Estimates, from a fitted model

For each compound: ML-estimated bandgap [eV]; ML-estimated bulk modulus B [GPa]
Na2O11Se2W2 3.90 44
N0.08C0.92 2.10 120
LiNb2O4 0.51 150
FeH2O6Se2 (space group #2) 2.83 40
LuC2.95Al0.05O9 6.00 36
KRhSe2 1.18 58
Mg2Si0.98Sb0.02Se4 2.78 50
YVS2O8 2.78 51
Ir6O30Pb2Sn3V4 1.27 140
CuFeS3Zn 1.20 71
O8Te2TmV 2.58 66
Ge0.18TePb0.82 0.29 39
EuO3PRb 2.21 48
Li4.3Cr0.7TeO6 2.70 90
Sr0.7Ba0.3BiTe3 0.30 34
Cs0.6Rb0.4SbSe2 1.66 16